compound  space group  theory  bulk modulus [GPa]
Ag1 Ge1 P3 Si1  Cc, monoclinic  ML-r²SCAN  85
Ac2 I1 N1 O1  I$\bar{4}$m2, tetragonal  ML-r2SCAN+rVV10  56
As4 O3 Te3  P1, triclinic  ML-r2SCAN+rVV10  20
Co2 Sn3 Te3  R$\bar{3}$, rhombohedral  ML-r2SCAN+rVV10  84